{"formula": "NaLiPaBiO6", "sg": "P42/m", "xc": "ML-r2SCAN shifted to the HSE06 gap", "refractive index perpendicular to the c axis at 589 nm": 2.12}
{"formula": "PtCs₂I₂Cl₄", "sg": "I4/mmm, #139", "xc": "ML-r2SCAN+rVV10 shifted to the HSE06 gap", "refractive index perpendicular to the c axis at 589 nm": 2.28}
{"formula": "TlBiSe₂O₈", "sg": "R3̄, #148", "xc": "ML-r2SCAN shifted to the HSE06 gap + SOC", "refractive index perpendicular to the c axis at 589 nm": 2.00}
{"formula": "ScCsTe₂", "sg": "R3m, #160", "xc": "ML-r2SCAN shifted to the HSE06 gap", "refractive index perpendicular to the c axis at 589 nm": 3.34}
{"formula": "W₂Ga₃Tl₃S₆O₆", "sg": "P4/nmm, #129", "xc": "ML-r2SCAN shifted to the HSE06 gap", "refractive index perpendicular to the c axis at 589 nm": 2.55}
{"formula": "C6H18ClN3O7S", "sg": "P31c", "xc": "ML-r2SCAN+rVV10 shifted to the HSE06 gap", "refractive index perpendicular to the c axis at 589 nm": 1.61}
{"formula": "NaLaTi₂O₆ (sodium lanthanum titanate)", "sg": "R3, #146", "xc": "ML-r2SCAN shifted to the HSE06 gap", "refractive index perpendicular to the c axis at 589 nm": 2.32}
{"formula": "V₂SnI₆", "sg": "P3̄1m, #162", "xc": "ML-r2SCAN+rVV10 shifted to the HSE06 gap", "refractive index perpendicular to the c axis at 589 nm": 2.52}
{"formula": "Sr3Bi2S6", "sg": "R-3m", "xc": "ML-r2SCAN+rVV10 shifted to the HSE06 gap", "refractive index perpendicular to the c axis at 589 nm": 3.06}
{"formula": "Na3Ag2F5", "sg": "I4/mmm", "xc": "ML-r2SCAN+rVV10 shifted to the HSE06 gap", "refractive index perpendicular to the c axis at 589 nm": 1.62}
{"formula": "K3Rb2CeF9", "sg": "P-3m1", "xc": "ML-r2SCAN shifted to the HSE06 gap", "refractive index perpendicular to the c axis at 589 nm": 1.43}
{"formula": "Li2C2", "sg": "P63/mmc", "xc": "ML-r2SCAN shifted to the HSE06 gap", "refractive index perpendicular to the c axis at 589 nm": 1.83}